Crystal	Symmetry	System	Method	kL (no isotope scattering) [W/m-K]
trigonal H6K2O6Pt	No. 147	for T = 300 K	ML-DFT-r2SCAN	2.73